Calculated results with some random noise added

alpha-aluminium oxide, Hf-for-Al substitution next to a C-for-O substitution by approximate HSE06 (remark: C_O–Hf_Al(+7) may not be converged; C_O–Hf_Al(+5) may not be converged; the host may rearrange around C_O–Hf_Al(+5); the host may rearrange around C_O–Hf_Al(+7)) → transition level above valence band (+7/+5) 0.93 eV
sinoite (disilicon dinitride oxide), P-for-Si substitution next to a B-for-Si substitution by approximate HSE06 → transition level above valence band (0/-2) 5 eV
diamond cubic elemental silicon, substitutional S next to substitutional N by approximate HSE06 → transition level above valence band (+1/0) 1.02 eV
HfO2 in Pca21, Zr on Hf's site next to a vacancy of O by approximate HSE06 → transition level above valence band (0/-1) 5.2 eV